Crystal; Method; Remark; WF_eff [eV]
Al3Re/amorphous zirconia interface, with 7 interfacial O atoms per nm²; ML-r2SCAN meta-GGA; "a learned potential made the glass; this method failed a lab check"; 3.6
crystalline Sc3ZrN4/amorphous alumina interface; ML-r2SCAN meta-GGA; "a learned potential made the glass; this method failed a lab check"; 3.3
AlCa on amorphous ZrO2 with 2 O/nm² between them; ML-r2SCAN meta-GGA; "a learned potential made the glass; this method failed a lab check"; 3.5
Ru3Hf/amorphous alumina interface, with 2 interfacial O atoms per nm²; ML-r2SCAN meta-GGA; "a learned potential made the glass; this method failed a lab check"; 4.4